# Learned estimates of DFT results for materials that may not exist

| crystal | space group | system | method | surface energy σ [J m-2] |
|---|---|---|---|---|
| TiRhGe | Pnma, orthorhombic | (102) face | ML-r2SCAN | 1.97 |
| YHP2O7 | P21/c, monoclinic | (001) face | ML-r2SCAN+U | 0.63 |
| Li7O2 | P-3m1 | (0001) surface | ML-r2SCAN | 0.38 |
| indium(II) selenide (InSe) | R3m, rhombohedral | (11-20) face | ML-r2SCAN+rVV10 | 0.73 |